Values estimated by a neural network for possibly hypothetical materials (not first-principles results):

Pt2Br3F5 (space group P21) by ML-r²SCAN -> electron effective mass m* 2.9 mₑ
MoCu$_4$O$_5$ (space group I4, No. 79) by ML-r²SCAN -> electron effective mass m* 1.69 mₑ
Mg2PtO4 (space group P4322) by ML-r²SCAN -> electron effective mass m* 2.10 mₑ
ScTlTeO$_6$ (space group P321, No. 150), carriers: electrons by ML-HSE06 with spin-orbit coupling where it matters, over all directions -> electron effective mass m* 0.38 mₑ
SnZn$_3$PN$_5$ (space group P2$_1$, No. 4) by ML-r²SCAN+rVV10 -> electron effective mass m* 0.269 mₑ
V$_2$Mn$_2$Zn$_2$O$_9$ (space group P$\bar{3}$c1, No. 165) by ML-r²SCAN+U -> electron effective mass m* 3.1 mₑ
manganese(IV) fluoride (space group Pnnm, No. 58) by ML-r²SCAN+U+rVV10 -> electron effective mass m* 3.5 mₑ
NiV2O6 (space group C2/m) by ML-r²SCAN -> electron effective mass m* 4.5 mₑ
C6H4Ag2As4S2 (space group P21/c) by ML-r²SCAN+rVV10 -> electron effective mass m* 1.28 mₑ
ordered BaSe$_{0.5}$S$_{0.5}$ (space group R3m, No. 160) by ML-r²SCAN+rVV10 -> electron effective mass m* 0.51 mₑ
RaCoF6 (space group C2/m) by ML-r²SCAN+U -> electron effective mass m* 21.6 mₑ
V$_3$Tl$_2$KF$_{12}$ (space group R$\bar{3}$m, No. 166) by ML-r²SCAN+U -> electron effective mass m* 8.5 mₑ
TlAl$_3$La$_4$O$_{12}$ (space group R32, No. 155) by ML-r²SCAN -> electron effective mass m* 0.66 mₑ
IrSiAs3 (space group Pc) by ML-r²SCAN+rVV10 -> electron effective mass m* 0.44 mₑ
Hg$_2$Ba$_9$Te$_9$ (space group P4/mmm, No. 123) by ML-r²SCAN+rVV10 -> electron effective mass m* 0.47 mₑ
caesium hexafluorophosphate (space group R$\bar{3}$, No. 148) by ML-r²SCAN -> electron effective mass m* 0.60 mₑ
PaScSr$_2$N$_4$ (space group P2/m, No. 10) by ML-r²SCAN -> electron effective mass m* 0.49 mₑ
Au$_2$K$_8$O$_3$ (space group C2/m, No. 12) by ML-r²SCAN+rVV10 -> electron effective mass m* 0.59 mₑ
Mg$_5$LaNaSi$_4$As$_{10}$ (space group P6$_3$/mmc, No. 194) by ML-r²SCAN -> electron effective mass m* 0.37 mₑ
CuNi(SO4)2 (space group P21/c) by ML-r²SCAN+U -> electron effective mass m* 14.6 mₑ
La3YTe6 (space group Pnnm) by ML-r²SCAN+rVV10 -> electron effective mass m* 0.47 mₑ
Ga$_2$MnI$_2$Cl$_6$ (space group I$\bar{4}$, No. 82) by ML-r²SCAN+U+rVV10 -> electron effective mass m* 1.31 mₑ
TiBaB$_7$As$_3$O$_{20}$ (space group C2/m, No. 12) by ML-r²SCAN -> electron effective mass m* 20.1 mₑ
NiPbF$_4$ (space group Pc, No. 7) by ML-r²SCAN+U -> electron effective mass m* 2.70 mₑ